Estimated by a model fitted to DFT

| formula | method | work of interfacial separation [J m⁻²] |
|---|---|---|
| cubic YH$_{2}$(111)/orthorhombic V$_{2}$B$_{3}$(010) | ML-r2SCAN+rVV10 | 2.73 |